Machine-learning estimates, not calculations

Pm-3m LaSn3(111) on Imma Ca3GeO(011) by ML-predicted r2SCAN+rVV10 (remark: this method failed a lab check: work of separation) -> work of interfacial separation 1.75 J m-2
Cu(110) grown on HfS₃(001) by ML-predicted r2SCAN+rVV10 (remark: this method failed a lab check: work of separation) -> work of interfacial separation 1.41 J m-2
Ta₂N(0001) grown on LuS(100) by ML-predicted r2SCAN+rVV10 -> work of interfacial separation 2.83 J m-2
Bi₂TeO₆(110) grown on B₆O(101̄1) by ML-predicted r2SCAN+rVV10 -> work of interfacial separation 3.66 J m-2
R-3c Al2O3(0001) on P42/mnm ZnF2(101) by ML-predicted r2SCAN+rVV10 -> work of interfacial separation 1.2 J m-2
YRh₂(100) grown on NbP(001) by ML-predicted r2SCAN+rVV10 -> work of interfacial separation 4.01 J m-2
Ni(001) coating on SiC(101̄0) (4H type) by ML-predicted r2SCAN+rVV10 (remark: this method failed its lab check) -> work of separation (WoS) 3.84 J m-2
Ir(111) on MgCO3(10−14) (calcite structure) by ML-predicted r2SCAN+rVV10 (remark: this method failed a lab check: a work of adhesion's change between two substrates) -> work of separation (WoS) 0.59 J m-2
Sn(101) grown on Y₃Ge₅(001) by ML-predicted r2SCAN+rVV10 -> work of interfacial separation 1.24 J m-2
Cmcm Sr2Ta2O7(010) on Pnma CaZrO3(010) by ML-predicted r2SCAN+rVV10 -> work of interfacial separation 1.29 J m-2
hexagonal CuAlO₂(101̄0) grown on LaCuOS(001) by ML-predicted r2SCAN+rVV10 -> work of interfacial separation 0.74 J m-2
P4/mmm TiAl(001) on Pbam Ca2SnO4(010) by ML-predicted r2SCAN+rVV10 (remark: this method failed a lab check: work of separation) -> work of interfacial separation 4.52 J m-2
SrBi₂Ta₂O₉(100) grown on RuS₂(100) by ML-predicted r2SCAN+rVV10 -> work of interfacial separation 1.52 J m-2
P6/mmm CoSn(0001) on Pnma BaCl2(001) by ML-predicted r2SCAN+rVV10 (remark: this method failed a lab check: work of separation) -> work of interfacial separation 0.54 J m-2
AgI(100) grown on Ba₂ZrO₄(001) by ML-predicted r2SCAN+rVV10 -> work of interfacial separation 0.49 J m-2
CuAu(101) coating on O-ended delafossite-structured PtCoO₂(011̄1) by ML-predicted r2SCAN+rVV10 (remark: this method has passed no lab check, and failed one on pairs that react) -> work of separation (WoS) 1.8 J m-2
PdCu₃(100) grown on Pd₄Se(110) by ML-predicted r2SCAN+rVV10 -> work of interfacial separation 3.35 J m-2
VB₂(101̄1) grown on ZrSi₂(010) by ML-predicted r2SCAN+rVV10 -> work of interfacial separation 3.01 J m-2
ScAl₃(111) grown on ZnSe(110) by ML-predicted r2SCAN+rVV10 (remark: this method failed a lab check: work of separation) -> work of interfacial separation 0.97 J m-2
Ca(001) coating on δ-MoN-structured MoN(101̄0) by ML-predicted r2SCAN+rVV10 (remark: this method has passed no lab check, and failed one on pairs that react) -> work of separation (WoS) 2.24 J m-2
ScSe(100) grown on Sr₃As₄(010) by ML-predicted r2SCAN+rVV10 (remark: this method failed a lab check: work of separation) -> work of interfacial separation 0.57 J m-2
Rh₂P(100) grown on La₂BiO₂(103) by ML-predicted r2SCAN+rVV10 -> work of interfacial separation 2.39 J m-2
Fm-3m NaCl(110) on I4mm Pb2ZrTiO6(110) [perovskite (100)] by ML-predicted r2SCAN+rVV10 -> work of interfacial separation 0.85 J m-2
P6/mmm ScB2(10-11) on Pnma NdScO3(100) by ML-predicted r2SCAN+rVV10 (remark: this method failed a lab check: work of separation) -> work of interfacial separation 1.88 J m-2
YPt₃(111) grown on PdHg(110) by ML-predicted r2SCAN+rVV10 -> work of interfacial separation 2.51 J m-2
Mg(0001) grown on TiTe₂(0001) by ML-predicted r2SCAN+rVV10 -> work of interfacial separation 0.73 J m-2
Sr(101̄1) grown on Ti(101̄1) by ML-predicted r2SCAN+rVV10 -> work of interfacial separation 1.65 J m-2
YbHg(100) grown on Nb₂B₃(010) by ML-predicted r2SCAN+rVV10 -> work of interfacial separation 2.67 J m-2
InGaAs₂(112) [zincblende (110)] grown on Cu₂CdSnS₄(001) by ML-predicted r2SCAN+rVV10 -> work of interfacial separation 0.42 J m-2
monoclinic BiVO₄(111̄) grown on Si(111) by ML-predicted r2SCAN+rVV10 -> work of interfacial separation 1.57 J m-2
Pm-3m ErMg(110) on Pm-3m Ti3AlN(100) by ML-predicted r2SCAN+rVV10 -> work of interfacial separation 2.44 J m-2
α-W(100) grown on HoTl(110) by ML-predicted r2SCAN+rVV10 -> work of interfacial separation 3.69 J m-2